{"compound": "amorphous Sn47Ge30P23 oxide", "method": "ML-r2SCAN meta-GGA", "remark": "a learned potential made the glass", "static dielectric constant": 9.3}